Estimates for ideal, clean interfaces

{"formula": "TaRu(110) deposited on TaO2(110)", "xc": "ML-estimated r²SCAN+rVV10", "work of separation per unit area [J/m^2]": 2.81}
{"formula": "cubic GeTe(110) deposited on MgH2(110)", "xc": "ML-estimated r²SCAN+rVV10", "work of separation per unit area [J/m^2]": 0.38}
{"formula": "TiRu(100) deposited on Ti3AlC2(0001)", "xc": "ML-estimated r²SCAN+rVV10", "work of separation per unit area [J/m^2]": 4.96}
{"formula": "HfN(100) deposited on TbHg(111)", "xc": "ML-estimated r²SCAN+rVV10", "work of separation per unit area [J/m^2]": 2.16}
{"formula": "MoB2(01−12) (rhombohedral MoB2 type) covered by Zn(0001)", "xc": "ML-estimated r²SCAN+rVV10", "remark": "this method has passed no lab check, and failed one on pairs that react", "interface separation energy [J/m^2]": 2.53}
{"formula": "Pmc21 AlGaN2(110) [wurtzite (10-10)] on C2/c CaAl4O7(11-1)", "xc": "ML-estimated r²SCAN+rVV10", "work of separation per unit area [J/m^2]": 2.85}
{"formula": "Pm-3m NdHg(111) on Pm-3m SrTiO3(100)", "xc": "ML-estimated r²SCAN+rVV10", "remark": "this method failed a lab check: work of separation", "work of separation per unit area [J/m^2]": 1.89}
{"formula": "MgB2(10-11) deposited on Ni3N(10-11)", "xc": "ML-estimated r²SCAN+rVV10", "work of separation per unit area [J/m^2]": 4.2}
{"formula": "Ti5Si3(10-10) deposited on SrMg(110)", "xc": "ML-estimated r²SCAN+rVV10", "work of separation per unit area [J/m^2]": 2.06}
{"formula": "Fm-3m Fe3Si(111) on Cmcm InVO4(010)", "xc": "ML-estimated r²SCAN+rVV10", "remark": "this method failed a lab check: work of separation", "work of separation per unit area [J/m^2]": 2.23}
{"formula": "Li(110) deposited on RbYS2(10-14)", "xc": "ML-estimated r²SCAN+rVV10", "remark": "this method failed a lab check: work of separation", "work of separation per unit area [J/m^2]": 0.56}
{"formula": "Pbam Y4C5(100) on P63/mmc MoTe2(0001)", "xc": "ML-estimated r²SCAN+rVV10", "remark": "this method failed a lab check: work of separation", "work of separation per unit area [J/m^2]": 0.93}